Estimates, from a fitted model

Table. ML-estimated thermal conductivity κ [W/(m K)].
Cs0.6K0.4Na3S2 (cesium potassium sodium sulfide) | 1.50
Tl9BiSe6 (thallium bismuth selenide) | 0.368
EuGeO4Tl | 2.63
LaZn3Sb3 (lanthanum zinc antimonide) | 1.94
Lu3Ga5O12 | 7.4
DyAuSb | 1.78
BiCu3.13Mn3.87O12 (bismuth copper manganese oxide) | 3.74
Ge2Hg3O6 | 2.34
Cu3CrS3.9Se0.1 (P-43m) | 3.51
NiSeSn | 8.6
Ir0.91S0.5O1.5 | 16.2
Ca3Ce4O9 (calcium cerium oxide) | 2.31
Zn0.4Mg0.6Ga2O4 (zinc magnesium gallium oxide) | 8.2
PbI4 (lead iodide) | 0.454
ordered In0.75Al0.25As | 7.1
Na0.98Li0.02BO2 | 2.24